Neural-network predictions:

ML-r2SCAN gives KDyMo2O8 (Pbcn) (remark: without LO-TO splitting) an ω_max(Γ) of 976 cm^-1. ML-HSE06 with spin–orbit coupling gives ZnO/In0.375Al0.625N on GaN(0001) (remark: this method failed a lab check) a conduction band step from ZnO to In₀.₃₇₅Al₀.₆₂₅N of -0.01 eV. ML-r2SCAN predicts that CaAu2OZr (Cmcm) has a formation energy per atom of -1.58 eV per atom. ML-r2SCAN gives crystalline Cr on an a-HfSiO₄ substrate (remark: a learned potential made the glass) an unrelaxed work of separation of 2.23 J/m². ML-r2SCAN+rVV10 predicts that TaN-terminated Ta₂N(1̄21̄1) (ε-Fe2N type) with a Sc(0001) overlayer (remark: this method failed a lab check) has an interface separation energy of 3.75 J/m². ML-r2SCAN and HSE06 gives Cs₃Mo₂O₈ (C2/m) a total (electronic + ionic) dielectric constant of 7.0. ML-r2SCAN+rVV10 with HSE06 band edges predicts that the IrP₃(110)/Si(111) heterojunction has a valence band step from Si to IrP₃ of 0.96 eV. ML-r2SCAN+rVV10 with HSE06 band edges gives Cmcm CrB(010) on Pm-3m KMgF3(100) (remark: this method failed a lab check) an electron barrier height of 3.40 eV. ML-r2SCAN+rVV10 gives ScZr₄ZnSb₂ (I4/mcm) a shear elastic modulus of 58 GPa. ML-r2SCAN+rVV10 predicts that PrHg(100) on Ca₃BiN(100), coincidence cell 2 (remark: this method failed a lab check) has a work of separation per unit area of 1.39 J/m². ML-HSE06 on a learned potential's paths predicts that Gd migration by the interstitial mechanism in PbGd8O13 (R-3m) (charge: 2, path: the easiest) has a barrier height for migration of 1.90 eV. ML-r2SCAN+rVV10 with HSE06 band edges gives ZrO₂(111) (baddeleyite structure) with a CuAu(101) overlayer an electron barrier height of 1.57 eV. ML-r2SCAN+rVV10 with HSE06 band edges predicts that the K₂SiF₆(111)/trigonal GeO₂(101̄1) heterojunction has a valence band step from GeO₂ to K₂SiF₆ of -0.20 eV. ML-r2SCAN predicts that amorphous Si₂₄.₂Mg₁₃.₆O₆₂.₁ (remark: a learned potential made the glass) has a predicted bandgap with tail states of 4.35 eV. ML-RPBE gives the (211) surface of SrCaLa2Rh (P4/mmm) a RPBE Ead(OOH) of 1.43 eV. ML-r2SCAN+rVV10 predicts that MgS(100) on MgSb₂O₆(001) (remark: this method failed a lab check) has a work of separation per unit area of 1.60 J/m².